Surrogate-model predictions

GaSe (0001) (P6_3/mmc) covered by orthorhombic ZrGe2 (001) / ML-predicted r²SCAN+rVV10 (remark: this method failed a lab check: work of separation) / interface separation energy: 0.43 J/m²
cubic LaS (100) covered by cubic Co2FeAl (110) / ML-predicted r²SCAN+rVV10 / interface separation energy: 1.9 J/m²
Al (001) on a Mo-ended CuAl2-type Mo2B (001) substrate / ML-predicted r²SCAN+rVV10 (remark: this method has passed no lab check, and failed one on pairs that react) / work of interfacial separation per unit area: 4.21 J/m²
tetragonal AgInTe2 (110) covered by cubic Co (100) / ML-predicted r²SCAN+rVV10 (remark: this method failed a lab check: work of separation) / interface separation energy: 1.91 J/m²